Output of a DFT surrogate for materials that may not exist (not simulated directly).

We ran ML-r2SCAN on Cs2Na2Se [Pnnm] and found that its electrical resistivity at 300 K is 26.4 micro-ohm cm.